{"compound": "CrTa2O6", "space_group": "Pbcn, orthorhombic", "method": "ML-DFT (r2SCAN)", "incompressibility [GPa]": 186}